Approximate values: calculated results with some random noise added.

We report the approximate HSE06+SOC dopant segregation energy referenced to the bulk for S substituting for Si on the film side of the interface between Si and amorphous Ti0.50Si0.50 (sample 3, site 5, coordinated by 8 Ti and 1 Si) as -3.55 eV.
The approximate HSE06+SOC value of the dopant segregation energy referenced to the bulk for aluminum replacing silicon at site 4 (surrounded by 2 Ti and 4 Si) in atomic plane 2 of sample 9 of an amorphous Ti0.50Si0.50 contact on silicon is -2.0 eV.
Evaluating the dopant segregation energy referenced to the bulk for wide model 9 of the a-Ti0.50Si0.50/Si interface with S_Si in plane 4 (site 8, 4 Si in the first shell) with approximate HSE06+SOC gives about -0.5 eV.
Turning to Sn substituting for Si on the film side of the interface between Si and amorphous Ti0.50Si0.50 (sample 14, site 10, coordinated by 6 Ti and 3 Si), the approximate r2SCAN (VASP, relaxed) dopant segregation energy referenced to the bulk amounts to 1.21 eV.
For Sn substituting for Si on the film side of the interface between Si and amorphous Ti0.50Si0.50 (sample 3, site 4, coordinated by 7 Ti and 3 Si), the approximate r2SCAN (Ansatz, unrelaxed) dopant segregation energy referenced to the bulk is 1.4 eV.
